Surrogate-model predictions

crystal; system; functional; binding energy (attraction positive) for Ba_Hf(0) + v_Hf(0) → Ba_Hf–v_Hf(0) [eV]
monoclinic HfO2; Ba in place of one Hf atom paired with the Hf vacancy; surrogate HSE06; 2.66